Approximate values from a learned model for possibly hypothetical materials (not calculations):

Crystal  Space group  Theory  Shear modulus [GPa]
tetragonal Pd₇Y₃Ge₂  I4/mmm, #139  ML-DFT-r2SCAN  40.9
orthorhombic Sn₄Sr₃Ba₄I₆O₂  Amm2, #38  ML-r2SCAN+rVV10  14.5
MgSiN3  R-3m  ML-DFT-r2SCAN  81
Ca12Be4BaGa8Te4  C2/m  ML-r2SCAN+rVV10  29.5
monoclinic In₂HfMg  P2₁/c, #14  ML-r2SCAN+rVV10  39.3
cubic InAg₂Li  Fm3̄m, #225  ML-DFT-r2SCAN  22.4
monoclinic Mg₁₂YAc₃As₁₂  Cm, #8  ML-DFT-r2SCAN  34.8
Sn2TiIr5B2  R-3m  ML-DFT-r2SCAN  87
monoclinic ZnCa₅Se₆  C2/m, #12  ML-r2SCAN+rVV10  33.6
monoclinic Rh₄₈FrTe₈  P2/m, #10  ML-r2SCAN+rVV10  45.7
tetragonal IrZrHf₂  P4/mmm, #123  ML-DFT-r2SCAN  60
monoclinic Y₄AuAg  P2/c, #13  ML-r2SCAN+rVV10  24.8